Estimates, from a fitted model

For each compound: ML-estimated direct gap [electron-volts]; ML-estimated band gap E_g [electron volts]; ML-estimated volume per atom [Å³]
RuSb2H15C5Cl4 is 3.51 2.91 13.30
O7 Os2 Zn2 is 0.26 0.17 10.94
Ca2 Mg1 P2 is 2.42 2.07 23.7
Pr0.96Gd0.04FeO3 is 2.24 2.06 11.96
Ce1 Se3 Sr1 Tl1 is 1.67 1.86 30.5
N3 W1 Y1 is 2.52 2.02 14.26
Bi1 Nb1 O6 Sr2 is 3.34 2.88 14.75
Ag2 Eu3 S8 Si2 is 2.41 2.32 22.7